Estimates, from a fitted model

Columns: ML-estimated band gap [electron volts]; ML-estimated formation enthalpy [eV/atom]; ML-estimated high-frequency permittivity; ML-estimated bulk modulus [GPa]
KB₃O₅ (potassium triborate) is 6.86 -2.66 2.32 35.6
CaCo0.01Ni1.99O4 is 0.88 -1.77 5.8 142
PSCl is 3.11 -0.50 4.71 11.8
La₀.₉Eu₀.₁RhO₃ is 1.25 -2.45 7.4 172
SrHgSiS₄ is 3.23 -1.16 5.3 43.6
Cd₀.₃Zn₀.₇Se (F4̄3m) is 2.27 -0.80 6.1 60
AsHO₂ is 4.79 -1.17 3.18 19.1
In₀.₃₈Ga₀.₆₂As (F4̄3m) is 0.87 -0.35 11.7 67
Rb₂SrNb₂S₇ is 1.70 -1.44 5.8 28.3
Nd₂MgGe₂O₇ is 4.78 -2.95 3.72 139
In0.4Al0.6As0.5P0.5 is 2.13 -0.52 8.5 75
K₂NaGaF₆ is 8.89 -3.13 1.94 46.4
InCuSe₁.₀₅S₀.₉₅ (I4̄2d) is 1.20 -0.56 7.5 61
MoS₁.₉₇Te₀.₀₃ is 1.80 -0.97 12.6 55
SmIn₂As₂ is 0.15 -0.75 14.2 62
ZrPbSBrN is 1.86 -1.28 6.9 44.2
Ca₆BeCu₃Br₆O₇ is 2.17 -2.28 4.15 48.8
HgAg₂(PS₃)₂ is 2.25 -0.30 6.3 28.7
Cd₀.₈Zn₀.₂Sc₂S₄ is 2.22 -1.78 5.9 84
SrHCl0.9F0.1 is 4.82 -1.87 3.32 42.0
H₂Ge is 4.64 0.15 4.53 10.3
RbHgAs₃S₆ is 2.14 -0.40 6.4 19.7
Cu₁.₉Li₀.₁ZnSnSe₄ is 1.02 -0.50 8.8 60
ZnHgS₂ is 1.71 -0.59 6.4 65